A fitted model's guesses for possibly hypothetical materials (not calculations):

Si0.0625Ge0.9375/Si on GaAs0.8125Sb0.1875(001) by ML-HSE06 + SOC => estimated first layer's gap 0.65 eV
interface of AlSb0.375As0.625 with GaP0.5625As0.4375 on a (001) GaAs0.625Sb0.375 substrate by ML-HSE06 + SOC => estimated first layer's gap 1.52 eV
interface of Ga0.6875Al0.3125P with Al0.875Ga0.125As0.625P0.375 on a (001) GaP substrate by ML-HSE06 + SOC => estimated first layer's gap 2.23 eV
interface of Ga0.6875In0.3125P with In0.0625Al0.9375As0.5P0.5 on a (001) GaAs substrate by ML-HSE06 + SOC => estimated first layer's gap 1.95 eV
interface of Ga0.3125In0.6875As with In0.375Al0.625As0.9375P0.0625 on a (001) GaSb substrate by ML-HSE06 + SOC => estimated first layer's gap 0.239 eV
interface of In0.3125Al0.3125Ga0.375Sb with Hg0.125Zn0.375Mg0.5Se on a (001) GaP substrate by ML-HSE06 + SOC => estimated first layer's gap 0.314 eV
interface of Ge0.3125Si0.6875 with Ge0.78125Si0.21875 on a (001) GaAs substrate by ML-HSE06 + SOC => estimated first layer's gap 0.77 eV
interface of Ga0.375In0.625P with In0.125Al0.875P0.5625Sb0.4375 on a (001) InP substrate by ML-HSE06 + SOC => estimated first layer's gap 1.32 eV
GaAs/Zn0.125Cd0.5Mg0.375S0.9375Se0.0625 on Zn0.25Cd0.75Se(001) by ML-HSE06 + SOC => estimated first layer's gap 0.540 eV
GaAs0.9375P0.0625/GaAs0.875P0.125 on GaAs(001) by ML-HSE06 + SOC => estimated first layer's gap 1.35 eV
interface of Ga0.9375In0.0625Sb with InAs0.75P0.1875Sb0.0625 on a (001) InP0.875Sb0.125 substrate by ML-HSE06 + SOC => estimated first layer's gap 0.57 eV
interface of In0.4375Al0.5625As0.375Sb0.625 with Ga0.875In0.125Sb on a (001) InAs0.6875Sb0.3125 substrate by ML-HSE06 + SOC => estimated first layer's gap 0.93 eV
Si0.375Ge0.5625Sn0.0625/Si0.875Ge0.125 on Si0.5Ge0.5(001) by ML-HSE06 + SOC => estimated first layer's gap 0.76 eV
interface of Zn0.25Cd0.5Mg0.25Se with CdS on a (001) InP substrate by ML-HSE06 + SOC => estimated first layer's gap 2.01 eV
interface of InSb0.9375P0.0625 with Mg0.4375Cd0.5625Te on a (001) GaSb substrate by ML-HSE06 + SOC => estimated first layer's gap 0.138 eV
interface of Ga0.875In0.125N with Ga0.9375Al0.0625N on a (0001) AlN substrate by ML-HSE06 + SOC => estimated first layer's gap 2.64 eV
interface of AlN with In0.125Al0.75Ga0.125N on a (0001) AlN substrate by ML-HSE06 + SOC => estimated first layer's gap 5.42 eV
interface of InSb0.125As0.875 with Al0.1875Ga0.8125P0.0625Sb0.9375 on a (001) GaSb substrate by ML-HSE06 + SOC => estimated first layer's gap 0.132 eV
interface of In0.25Al0.4375Ga0.3125N with Ga0.875Al0.125N on a (0001) Al0.25Ga0.75N substrate by ML-HSE06 + SOC => estimated first layer's gap 3.00 eV
interface of Ge0.09375Si0.90625 with Ge0.375Si0.625 on a (001) Si0.75Ge0.25 substrate by ML-HSE06 + SOC => estimated first layer's gap 0.99 eV
interface of Ga0.5In0.5P with Mg0.8125Zn0.1875S on a (001) GaAs substrate by ML-HSE06 + SOC => estimated first layer's gap 1.96 eV
interface of Cd0.5625Zn0.4375Se with Ga0.6875In0.3125As on a (001) InP substrate by ML-HSE06 + SOC => estimated first layer's gap 1.67 eV
In0.8125Al0.125Ga0.0625As/AlAs on InP(001) by ML-HSE06 + SOC => estimated first layer's gap 0.62 eV
In0.25Al0.3125Ga0.4375N/Mg0.125Zn0.875O on GaN(10−10) by ML-HSE06 + SOC => estimated first layer's gap 2.87 eV